Estimated by a model fitted to DFT

Calculations on Hf at a site normally held by Al paired with substitutional Cd on the Al site at nearest-neighbour distance in θ-Al2O3 with estimated HSE06 yield a complex binding energy for total charge -2 of -0.06 eV.

With estimated HSE06, we obtain for C on Hf's site next to Ca on Hf's site in monoclinic HfO2 (remark: shallow levels aren't counted) a ε(0/-2) referenced to the valence band edge of 1.63 eV.

With surrogate r2SCAN, we obtain for substitutional Ba on the C sublattice diffusing with a C vacancy [-2] in SiC (F-43m) (3C) a migration barrier of 4.48 eV.

With surrogate HSE06, we obtain for the Au-on-Si substitution with the Al_Si substitutional defect as its nearest neighbour in diamond cubic Si a binding energy associated with Al_Si(-1) + Au_Si(0) → Al_Si–Au_Si(-1) of 0.71 eV.

With estimated HSE06, we obtain for Si on the O site paired with interstitial F in monoclinic ZrO2 (P21/c) (remark: shallow levels aren't counted) a (+1/0) level measured from the valence band maximum of 3.21 eV.